Neither calculated nor measured, every value below is a machine-learned model's estimate of what the named method would find. Some random noise has been added.

Density functional theory with ML-r2SCAN+rVV10 puts the relaxed separation work for Cu(111) on Nb-ended NbB2(0001) (aluminium diboride structure) with N at a coverage of 1/3 ML between them (remark: this method has passed no lab check, and failed one on pairs that react) at 2.9 J/m2.
Here the relaxed separation energy per unit area for In(101) bonded to rock salt-type TaN(110) with B at a dose of 6.4e14 cm^-2 in between (remark: this method has passed no lab check, and failed one on pairs that react) is given by ML-r2SCAN+rVV10 as 1.6 J/m².
Estimated relaxed interfacial work of separation for Cu(111) in contact with Sr-ended cubic perovskite-type SrMoO3(001) across an interface containing 12.7 atoms/nm² of C (remark: this method has passed no lab check, and failed one on pairs that react) (ML-r2SCAN+rVV10): about 1.5 J/m2.
Method: ML-r2SCAN+rVV10; property: work of separation (relaxed separated slabs minus the joined interface, per unit area, with the impurity on its preferred side); structure: ScPO4(100) (zircon structure) covered first with O at an areal density of 7.9 nm^-2 and then with Mo(110) (remark: this method failed a lab check: a work of adhesion's change between two substrates); value: 0.9 J/m2.
For a layer of Mo(110) on a substrate of HfO2(100) (polar orthorhombic hafnia structure) with 1.2e15 atoms/cm² of F sandwiched between them (remark: not checked against measurements), the ML-r2SCAN relaxed work of separation is 0.7 J/m².
Checked the ML-r2SCAN relaxed separation energy per unit area for an overlayer of Bi(0001) on NiSi(011) (MnP structure) with 10.6 C atoms per square nanometre at the buried interface (remark: not checked against measurements) and got about 0.4 J/m2.
In the ML-r2SCAN+rVV10 description of the Sn(100)/Ti-ended Ti2GaC(0001) (211 MAX structure) stack with 8.2 N atoms per square nanometre between the layers (remark: this method has passed no lab check, and failed one on pairs that react), the work of adhesion (energy per area to part the interface into relaxed surfaces, leaving the impurity where the energy is lower) is 1.3 J/m2.
Estimated work of separation (relaxed, with the impurity staying on whichever surface gives the lower energy) for CuZn(110) in contact with rock salt-type TaN(001) across an interface containing 1.2e15 Al atoms per square centimetre (remark: not checked against measurements) (ML-r2SCAN): 1.51 J/m².
The table lists the ML-r2SCAN+rVV10 relaxed interfacial work of separation for the TiN(001)-on-RuSi(110) (caesium chloride structure) interface carrying Mg at 12.1 atoms per nm² (remark: this method has passed no lab check, and failed one on pairs that react) as 1.8 J/m2.
Entry for Ta(110) on MgO(110) (rock salt structure) with Si impurities at 1.3e15 cm⁻² where the two meet (remark: not checked against measurements): ML-r2SCAN film-substrate work of separation (including relaxation, with the impurity remaining on the surface where it is more stable) = about 1.49 J/m².
The ML-r2SCAN prediction for the work of adhesion (energy per area to part the interface into relaxed surfaces, leaving the impurity where the energy is lower) of the Pt(111)-on-rhenium trioxide-type ReO3(110) interface carrying C at 6.3 atoms per nm² (remark: not checked against measurements) is 0.3 J/m2.
In the ML-r2SCAN description of Ni(001) deposited over 4.0e14 O atoms per square centimetre on SrO-ended cubic perovskite-type SrTiO3(001) (remark: not checked against measurements), the relaxed separation work (lower of the values for leaving the impurity on the film or on the substrate) is 0.4 J/m2.
Here the relaxed work of separation for the TiN(001)/SiO2(001) (α-cristobalite structure) interface with 0.60 ML of S (remark: not checked against measurements) is given by ML-r2SCAN as 0.59 J/m2.
In this work, the work of adhesion (energy per area to part the interface into relaxed surfaces, leaving the impurity where the energy is lower) for CuAu(101) in contact with rock salt-type TaC(001) across an interface containing 1/3 ML of O (remark: this method has passed no lab check, and failed one on pairs that react) at the ML-r2SCAN+rVV10 level is 1.0 J/m2.
Within ML-r2SCAN, the relaxed adhesion energy (work per area to split the interface, minimized over which surface keeps the impurity) for Pd(001) on Sr-ended orthorhombic perovskite-type SrSnO3(010) with Mg at an areal density of 3.1 nm^-2 where the two meet (remark: not checked against measurements) comes to about 1.17 J/m2.
Property: relaxed film-substrate work of separation; system: the Hf(0001)/Mo-ended A15-type Mo3Si(110) boundary decorated with an amount of H equivalent to 0.45 ML (remark: this method has passed no lab check, and failed one on pairs that react); ML-r2SCAN+rVV10 value: 3.7 J/m².
